Estimated by a model fitted to DFT

compound & symmetry & system & theory & remark & result \\
\hline
alpha-Al2O3 & R-3c & Be on Al's site next to Ca on Al's site & estimated HSE06 & - & binding energy (positive if they attract) (Be_Al(+1) + Ca_Al(0) → Be_Al–Ca_Al(+1)) 1.24 eV \\
tetragonal strontium titanate & I4/mcm & substitutional phosphorus impurity at the strontium site neighboring the titanium vacancy (P$_{Sr}$–V$_{Ti}$) & estimated HSE06 & - & binding energy (positive if they attract) (between neutral defects) 3.63 eV \\
diamond-cubic Ge & Fd-3m & vanadium (V, which isn't a vacancy) on Ge's site next to interstitial Ni & ML-HSE06 & shallow levels aren't counted & transition level above valence band (+1/-1) 0.36 eV \\
β-silicon nitride & P6$_3$/m & substitutional magnesium impurity at the silicon site neighboring a substitutional antimony impurity at the silicon site (Mg$_{Si}$–Sb$_{Si}$) & surrogate HSE06 & - & binding energy (positive if they attract) (Mg_Si(0) + Sb_Si(+1) → Mg_Si–Sb_Si(+1)) 0.49 eV \\
wurtzite AlN & P63mc & Fe on Al's site next to Si on Al's site & surrogate HSE06 & - & binding energy (positive if they attract) (between neutral defects) 2.9 eV \\
zinc-blende gallium arsenide & F$\bar{4}$3m & substitutional lutetium impurity at the gallium site neighboring a substitutional rhenium impurity at the gallium site (Lu$_{Ga}$–Re$_{Ga}$) & ML-predicted HSE06 & - & binding energy (positive if they attract) (Fermi level at the conduction band's bottom) 0.1 eV \\
4H-silicon carbide & P6$_3$mc & carbon-on-silicon antisite neighboring a substitutional rhenium impurity at the silicon site (C$_{Si}$–Re$_{Si}$) & ML-estimated HSE06 & shallow levels aren't counted & transition level above valence band (+2/+1) 0.86 eV \\
h-boron nitride & P6$_3$/mmc & substitutional indium impurity at the boron site neighboring a substitutional nickel impurity at the boron site (In$_{B}$–Ni$_{B}$) & ML-HSE06 & - & binding energy (positive if they attract) (In_B(-1) + Ni_B(-2) → In_B–Ni_B(-3)) 0.46 eV \\
bixbyite yttrium oxide & - & substitutional gallium impurity at the yttrium site neighboring a substitutional zirconium impurity at the yttrium site (Ga$_{Y}$–Zr$_{Y}$) & ML-HSE06 & shallow levels aren't counted & transition level above valence band (+1/-1) 4.76 eV \\
rutile tin dioxide & - & substitutional carbon impurity at the tin site neighboring a substitutional sodium impurity at the tin site (C$_{Sn}$–Na$_{Sn}$) & estimated HSE06 & shallow levels aren't counted & transition level above valence band (0/-1) 1.03 eV \\
2H-molybdenum disulfide & P6$_3$/mmc & substitutional arsenic impurity at the sulfur site neighboring a lithium interstitial (As$_{S}$–Li$_{i}$) & surrogate HSE06 & - & binding energy (positive if they attract) (Fermi level at the valence band's top) 0.2 eV \\
rutile GeO2 & P42/mnm & Mg on Ge's site next to Ti on Ge's site & ML-predicted HSE06 & - & binding energy (positive if they attract) (Mg_Ge(-1) + Ti_Ge(0) → Mg_Ge–Ti_Ge(-1)) 0.23 eV \\